Estimates for ideal, clean interfaces

compound  method  remark  interfacial work of separation [J/m2]
cubic Bi2Ir2O7(100) on tetragonal ZrSiS(001)  ML-predicted r²SCAN+rVV10  -  0.9
orthorhombic CrB4(001) on orthorhombic Ca2Ge(001)  ML-predicted r²SCAN+rVV10  this method failed a lab check: work of separation  2
cubic BP(100) on tetragonal NdOCl(001)  ML-predicted r²SCAN+rVV10  -  0.3
Fd-3m YIr2(110) on Cmcm Pd3Te2(010)  ML-predicted r²SCAN+rVV10  -  3.1
cubic PdAs2(100) on cubic NaCl(100)  ML-predicted r²SCAN+rVV10  this method failed a lab check: work of separation  0.3
Fm-3m K2Te(110) on Fm-3m LiI(100)  ML-predicted r²SCAN+rVV10  -  0.3
orthorhombic BaBr2(100) on tetragonal ZrO2(001)  ML-predicted r²SCAN+rVV10  -  0.6
P42/mnm GeO2(110) on P-3m1 SnSe2(0001)  ML-predicted r²SCAN+rVV10  -  0.2
tetragonal Cu2ZnGeS4(110) on rhombohedral LaAlO3(10-14)  ML-predicted r²SCAN+rVV10  -  0.7
cubic CoSi2(110) on orthorhombic Pd3Te2(010)  ML-predicted r²SCAN+rVV10  -  2.4
monoclinic HfTe3(001) on tetragonal Mg2NF(001)  ML-predicted r²SCAN+rVV10  this method failed a lab check: work of separation  0.5
hexagonal Pt2Si3(0001) on cubic ThO2(111)  ML-predicted r²SCAN+rVV10  this method failed a lab check: work of separation  1.8